# ML estimates for possibly hypothetical materials (not simulated directly)

We ran ML-r2SCAN on the (011) surface of ZrTi3 (space group Cmcm) and found that its work function is 3.80 eV.
When the (001) surface of W3GeSi5 (space group P-4m2) is calculated with ML-r2SCAN, the γ_surf is 2.18 J m-2.
We ran ML-HSE06+SOC on Mg0.125Zn0.875O/In0.125Ga0.875N on ZnO(0001) (remark: this method failed a lab check) and found that its conduction band step from Mg0.125Zn0.875O to In0.125Ga0.875N is -0.20 eV.
We ran ML-r2SCAN+rVV10 on GeS monolayer contacted by Pb (100) and found that its Wad (unrelaxed) is 0.42 J m-2.
When Ge58Sb17Se25 glass is calculated with ML-r2SCAN (remark: a learned potential made the glass), the static dielectric constant is 25.5.
When Ta0.56Ba0.35Hf0.09O1.93 glass is calculated with ML-r2SCAN (remark: a learned potential made the glass), the static dielectric constant is 15.1.
We ran ML-r2SCAN on In0.63Te0.37O1.685 glass (remark: a learned potential made the glass) and found that its static dielectric constant is 16.9.
When BaY4Ga2Te3Se8 (space group Fddd) is calculated with ML-r2SCAN+rVV10, the estimated band gap is 0.68 eV.
When Pm-3m TlCl(110) on Pnnm OsP2(101) is calculated with ML-r2SCAN+rVV10 with HSE06 band edges, the valence band step from OsP2 to TlCl is -1.43 eV.
We ran ML-r2SCAN+rVV10 with HSE06 band edges on Bi2Te3 monolayer contacted by Mg (10-10) (remark: this method failed a lab check) and found that its n-type Schottky barrier height is -0.89 eV.
We ran ML-r2SCAN on B6Cu20Sc3 (space group Fm-3m) (remark: without LO-TO splitting) and found that its top zone-centre optical mode is 570 cm⁻¹.
We ran ML-r2SCAN on CoGeSr (space group P4/nmm) and found that its modulus of rigidity (G) is 27.6 GPa.
We ran ML-r2SCAN+rVV10 on bilayer TaOsSe4 (remark: this method failed a lab check) and found that its W_sep is 0.356 J m-2.
When InN3Zn3 (space group P42/nmc) is calculated with ML-PBEsol, the estimated band gap is 0.00 eV.
When the (10-12) NiPd2Te2 surface (space group P63/mmc) is calculated with ML-r2SCAN, the work function is 4.76 eV.
We ran an ML model of a learned potential on amorphous Si70Ta30 oxynitride with 20% N and found that its density is 3.97 g/cm^3.
We ran ML-r2SCAN+rVV10 on a learned potential's paths on Y_i diffusion in PTeY2 (space group P4/mmm) (path: the easiest) and found that its migration energy is 0.88 eV.
When amorphous Ti33Si30Tm23Al14 oxide is calculated with ML-r2SCAN with HSE06's shift (remark: a learned potential made the glass; this method failed a lab check), the estimated Eg (Tauc) is 4.46 eV.
When N on Ge's site in GeSi (space group F-43m) is calculated with ML-HSE06 (remark: further charges may be stable), the E(1+/0) - E_VBM is 0.17 eV.
When Br on Se's site in Bi2Se3 (space group R-3m) (in the growth that favours it most) is calculated with ML-r2SCAN+rVV10 with HSE06 band edges (remark: further charges may be stable), the ΔHf (EF = E_VBM + Eg/2) is -0.02 eV.
When Hf4AgPd (space group P1) is calculated with ML-r2SCAN, the estimated band gap is 0.00 eV.
We ran ML-r2SCAN+U and HSE06 on CaCuMo2O8 (space group C2/c) and found that its low-frequency dielectric constant is 11.7.
When Al10Ga2InMg3 (space group Amm2) is calculated with ML-r2SCAN, the formation enthalpy is 0.04 eV/atom.
When the (010) OSeY surface (space group Cmce) is calculated with ML-r2SCAN, the γ_surf is 0.76 J m-2.
We ran ML-HSE06+SOC on Si/SiGe (84.375% Ge), coherently strained to (001)-oriented Si0.53125Ge0.46875 (remark: this method failed a lab check) and found that its valence band step from Si0.15625Ge0.84375 to Si is -0.65 eV.
When Pr2Ni3Sn5 (space group Ibam) is calculated with ML-r2SCAN, the bulk modulus B is 94 GPa.
When GaAs0.1875Sb0.8125/In0.5625Al0.375Ga0.0625As on InP(001) is calculated with ML-HSE06+SOC (remark: this method failed a lab check), the valence band step from In0.5625Al0.375Ga0.0625As to GaAs0.1875Sb0.8125 is 0.89 eV.
When Ga15Ge45Se40 glass is calculated with ML-r2SCAN+rVV10 (remark: a learned potential made the glass), the density is 4.95 g/cm^3.
When the Pb (001)/YTaO4 (010) interface is calculated with ML-r2SCAN+rVV10 with HSE06 band edges, the n-type Schottky barrier height is 1.06 eV.
When the (01-18) surface of Zr3NbC2N2 (space group R-3m) is calculated with ML-RPBE, the RPBE adsorption energy of N is -0.07 eV.
When the Tl (0001)/β-silicon nitride-type Si3N4 (0001) interface is calculated with ML-r2SCAN+rVV10 with HSE06 band edges, the n-type Schottky barrier height is 3.62 eV.
When NiCo2Te6 (space group P-31m) is calculated with ML-HSE06, the estimated band gap is 0.00 eV.